These calculated values have been blurred a little, so none is exact.

With exchange and correlation described by approximate HSE06 hybrid DFT, the trap depth E_c − E_t (0/−) for O(N)–C(N) in h-BN (remark: at or just beyond a band edge in HSE06) is about -0.67 eV.
Next is bismuth in molybdenum at 450 K, where approximate r2SCAN meta-GGA puts the E_seg at the most stable site at -2.0 eV.
Here the E_mig within the (0 1 0) plane for Hf-vacancy-assisted migration of Hf-site Zr in polar orthorhombic HfO2 (q = -4) (remark: The r2SCAN search in 96 sites also met a path whose top is at only about 2.3 eV) is given by approximate r2SCAN meta-GGA as 2.55 eV.
According to approximate HSE06 with spin–orbit coupling, the change in electron barrier height (ΔΦ_B,n) for P_i in the a-Pt0.50Si0.50 layer of a contact to Si (site 3, coordination 5 Pt + 3 Si, sample 3) (remark: the film changed) equals -0.24 eV.
Within the approximate r2SCAN+rVV10 with HSE06 band edges approximation, the ΔE_c (PtTeS relative to MoSe2) for the 2D heterostructure PtTeS/MoSe2 takes the value about -1.40 eV.
Entry for Si-site As at the junction of amorphous Pt0.50Si0.50 with Si (sample no. 2, layer 1, site no. 1, local environment: 2 Pt, 2 Si): approximate r2SCAN (VASP, relaxed) change in electron barrier height (ΔΦ_B,n) = about -0.12 eV.
The approximate HSE06 hybrid DFT data give the trap level E_t − E_v (+/0) for Nb(Zr)–F(O) in monoclinic ZrO2 as about 4.06 eV.
In the approximate r2SCAN (VASP, relaxed) description of sample 1 of the a-Ti0.33(Si,Ge)0.67/Si0.5Ge0.5 contact stack with Sb in place of Si in the amorphous layer (site 13, coordination shell of 4 Ti, 1 Ge and 2 Si), the bulk-to-site segregation energy is -1.02 eV.
What does approximate r2SCAN meta-GGA give for the energy to transfer the dopant from the In0.5Ga0.5P interior to the interface of the copper interstitial at the interface between In0.5Ga0.5P and the GaAs(001) substrate (1.56×10¹⁴ per cm²)? about 0.1 eV.
The approximate r2SCAN+rVV10 with HSE06 band edges functional places the ΔE_v (HfNCl relative to SnSe2) for the 2D heterostructure SnSe2/HfNCl (remark: this method failed a lab check: barrier for holes) at -1.10 eV.
